Machine-learning estimates, not calculations

1. Pnma Cr3C2 (001)/Fm-3m Rh2P (100): estimated r2SCAN+rVV10 work of separation 5.49 J/m²
2. Pm-3n Mo3Si (100)/P4/mmm FePt (001): estimated r2SCAN+rVV10 work of separation 4.47 J/m²
3. Pm-3m Ti3AlC (110)/Pm-3m LuPd (110): estimated r2SCAN+rVV10 work of separation 3.03 J/m²
4. I4/mcm Nb5Si3 (100)/P4/nmm InBi (001): estimated r2SCAN+rVV10 work of separation 2.33 J/m²
5. C2/m TaSb2 (20-1)/R-3m NaYS2 (10-14): estimated r2SCAN+rVV10 (remark: this method failed a lab check: work of separation) work of separation 0.39 J/m²
6. P4/mcc TaTe4(110) on P63/mmc Re(0001): estimated r2SCAN+rVV10 work of separation 1.74 J/m²
7. Pm-3m SrHg(100) on Im-3m Nb(100): estimated r2SCAN+rVV10 work of separation 2.27 J/m²
8. P213 PtAl(111) on R-3m RbSmO2(0001): estimated r2SCAN+rVV10 (remark: this method failed a lab check: work of separation) work of separation 0.72 J/m²
9. Pnma Cs2S (101)/P4/mmm K2PtCl4 (201): estimated r2SCAN+rVV10 work of separation 0.4 J/m²
10. R-3 ZnPtF6(01-12) on I4/mmm K2HgO2(110): estimated r2SCAN+rVV10 work of separation 0.6 J/m²
11. Fm-3m Ag (110)/P6_3/mmc Os (0001): estimated r2SCAN+rVV10 work of separation 2.95 J/m²
12. rock salt-structured HfN (001) with a Ce (111) overlayer: estimated r2SCAN+rVV10 (remark: this method has passed no lab check, and failed one on pairs that react) work of separation 2.63 J/m²
13. I4/mmm Hf3Te2(001) on P21/c TaON(100): estimated r2SCAN+rVV10 (remark: this method failed a lab check: work of separation) work of separation 0.48 J/m²
14. Pm-3m Ti3AlC (110)/P6_3/mmc Ru2B3 (10-10): estimated r2SCAN+rVV10 work of separation 5.58 J/m²
15. I4/mcm Ni2B (101)/Fm-3m ZrO2 (111): estimated r2SCAN+rVV10 (remark: this method failed a lab check: work of separation) work of separation 1.51 J/m²
16. R-3m RbPrSe2 (10-14)/Pm-3m KHgF3 (110): estimated r2SCAN+rVV10 work of separation 1.16 J/m²